Estimates, from a fitted model

# ML-estimated band gap [eV]; ML-estimated thermal conductivity [W/mK]
Zn3P6S4O24 (P-1) = 6.4 2.1
ClO7Ta3 (Pnma) = 3.9 3.0
Ag₄HgSi₂Se₇ = 1.6 0.24
Dy₄Ge(SeO)₄ (C2/m) = 1.5 1.6
BiGa3Fe4O12 (R32) = 2.1 4.0
ZnAg2Te2 = 1.0 0.42
Mn₂BiO₄ = 1.5 1.9
La₀.₈Nd₀.₂SO = 2.5 1.9
Li5GaS4 = 3.9 4.0
Ta₀.₅Hf₀.₆N₀.₅O₁.₄ = 1.9 4.4
SbTeH = 1.0 2.2
Ho₃FeO₆ = 2.9 4.2
P₀.₉₃Re₀.₀₇ = 0.8 9
Ga₀.₅Nb₄In₀.₅S₈ = 0.14 1.9
GaN₀.₉₇As₀.₀₃ (P6₃mc) = 3.0 61
Cs₂Gd₂Sb₂Se₉ = 1.5 0.61
SrIr2O4 = 1.4 5.7
Zr₀.₄Hf₀.₆O₂ = 5.2 5.8
Zn3Ag2Se4 = 1.8 0.9
Ba₂PrInSe₅ (Cmc2₁) = 2.2 0.65
K2LiAsO4 = 5.4 1.5
Ba₄Mn₂Co₂Te₃O₁₆ = 2.6 1.9
P₁.₉Si₀.₁Mg = 2.0 4.0
Se₀.₀₅C₀.₉₅ = 2.0 62
CaAl₄S₇ = 4.1 1.7
Ba2CN2Cl2 = 4.8 1.9
Cs2WO4.7Br1.3 = 4.1 0.8
Eu₀.₁₅Nd₀.₈₅CuTeO = 1.8 1.7
SmBiO₃ = 2.8 1.3
CsCd5Cl11 = 5.1 0.8
CsNaO = 2.9 1.2
RuP₁.₉Se₀.₁ = 0.9 16